All values below are estimates from a machine-learned model of what the named method would give, not calculations or measurements. Some random noise has been added.

We report the surrogate r2SCAN+rVV10 relaxed interfacial work of separation for the interface between Ir(111) and TiN(110) containing H impurities at 1.3e15 cm⁻² (remark: this method has passed no lab check, and failed one on pairs that react) as about 2.01 J/m^2.
Q: What is the surrogate HSE06 complex binding energy (neutral pair from neutral constituents, > 0 is attractive) for a defect pair of a zinc-site vacancy and a scandium substitutional on gallium in IGZO (InGaZnO4) (P2/m, an ordered alloy)? A: 0.08 eV.
Entry for the Bi_Si substitutional defect at the Gd3Si5/SiGe(110) interface (remark: an idealized interface): surrogate r²SCAN interfacial segregation energy = about -2.3 eV.
In this work, the relaxed separation energy per unit area for Cu(001) on Ta-terminated TaB2(0001) with 0.75 ML of B where the two meet (remark: this method has passed no lab check, and failed one on pairs that react) at the surrogate r2SCAN+rVV10 level is 4.69 J/m^2.
In surrogate HSE06, the binding energy (positive if they attract) (between neutral defects) associated with Si_As–Clᵢ in CuAu-I ordered As₂GaIn (long-range-ordered alloy) is 1.3 eV.
For a system consisting of a film of Pb(111) on Nb-terminated NbB2(0001) with a sheet density of 2.7e14 C atoms per cm² at the interface (remark: not checked against measurements), the surrogate r²SCAN film-substrate work of separation (including relaxation, with the impurity remaining on the surface where it is more stable) is about 1.92 J/m^2.
Using surrogate HSE06, we find that the E_bind (energy released on pairing) for neutral defects for F on O's site next to interstitial Sc in Cu2O (Pn-3m) is 2.3 eV.
The predicted E$_{bind}$ (isolated defects minus complex) for neutral pair from neutral constituents for the Sn–Sc complex ($\mathrm{Sn_{Zn}}$–$\mathrm{Sc_{Zn}}$) in zinc telluride, using surrogate HSE06, is 1.0 eV.
Entry for an interface holding H at a dose of 4.7e14 cm^-2 between CoAl(110) and Al-terminated AlB2(0001) (remark: this method has passed no lab check, and failed one on pairs that react): surrogate r2SCAN+rVV10 relaxed work of separation = 2.45 J/m^2.
